Approximate values from a learned model for materials that may not exist (not calculations):

With ML-r2SCAN+rVV10, we obtain for cubic europium dibromide in Fm-3m, No. 225 a mean phonon frequency of 91 cm-1.